Estimated by a model fitted to DFT

h-boron nitride, (In_B + N_i) complex; ML-predicted HSE06; binding energy Eb (positive = bound) for In_B^+ + N_i^+ → (In_B–N_i)^2+: 0.98 eV
4H-silicon carbide, (Ga_Si + Pd_C) complex; surrogate HSE06; binding energy Eb (positive = bound) for Ga_Si^- + Pd_C^+ → (Ga_Si–Pd_C)^0: 1.07 eV
wurtzite gallium(III) nitride (P6_3mc, no. 186), (Fe_Ga + Mn_Ga) complex; surrogate HSE06; binding energy Eb (positive = bound) for Fe_Ga^0 + Mn_Ga^+ → (Fe_Ga–Mn_Ga)^+: 0.28 eV
alpha-quartz SiO2 (P3221), Be on Si's site next to interstitial Li; estimated HSE06; binding energy Eb (positive = bound) for Be_Si^2- + Li_i^+ → (Be_Si–Li_i)^-: 3.12 eV
alpha-Al2O3 (R-3c), C on O's site next to interstitial Co; ML-estimated HSE06; binding energy Eb (positive = bound) for neutral defects: 5.06 eV
monoclinic zirconium dioxide (P2_1/c, no. 14), (S_O + Ta_Zr) complex; ML-estimated HSE06; binding energy Eb (positive = bound) for S_O^- + Ta_Zr^0 → (S_O–Ta_Zr)^-: 0.54 eV
sinoite (disilicon dinitride oxide), (W_Si + Li_i) complex; estimated HSE06; binding energy Eb (positive = bound) for W_Si^- + Li_i^+ → (W_Si–Li_i)^0: 1.61 eV
monoclinic InGaZnO4 (IGZO) (P2/m, no. 10), (Al_Ga + Re_Ga) complex, modeled as an ordered alloy; ML-predicted HSE06; binding energy Eb (positive = bound) for Al_Ga^0 + Re_Ga^3+ → (Al_Ga–Re_Ga)^3+: 0.02 eV
monoclinic hafnia (P2_1/c, no. 14), (Ag_Hf + F_O) complex; surrogate HSE06; binding energy Eb (positive = bound) for Fermi level at the host's own trapped hole's level: 0.14 eV
diamond cubic Si (Fd-3m), interstitial Fe next to interstitial Mn; ML-HSE06; binding energy Eb (positive = bound) for Fe_i^+ + Mn_i^+ → (Fe_i–Mn_i)^2+: 0.24 eV
HfZrO4 (Pc), In on Zr's site next to Zn on Zr's site, an ordered alloy; ML-HSE06; binding energy Eb (positive = bound) for In_Zr^- + Zn_Zr^0 → (In_Zr–Zn_Zr)^-: 0.49 eV
anatase titania, (Sr_Ti + Co_i) complex; estimated HSE06; binding energy Eb (positive = bound) for Sr_Ti^0 + Co_i^3+ → (Sr_Ti–Co_i)^3+: 0.24 eV
cubic C (carbon) (Fd-3m, no. 227), (Cl_C + N_C) complex; ML-predicted HSE06; binding energy Eb (positive = bound) for Cl_C^+ + N_C^+ → (Cl_C–N_C)^2+: 1.89 eV
wurtzite aluminum nitride (P6_3mc, no. 186), (Ge_Al + Sn_Al) complex; surrogate HSE06; binding energy Eb (positive = bound) for Ge_Al^+ + Sn_Al^+ → (Ge_Al–Sn_Al)^2+: -0.55 eV
beta-silicon nitride (P6_3/m, no. 176), (B_Si + C_N) complex; estimated HSE06; binding energy Eb (positive = bound) for B_Si^- + C_N^- → (B_Si–C_N)^2-: -0.94 eV
2H-tungsten disulphide (P6_3/mmc, no. 194), (C_W + I_S) complex; ML-HSE06; binding energy Eb (positive = bound) for C_W^- + I_S^+ → (C_W–I_S)^0: 1.05 eV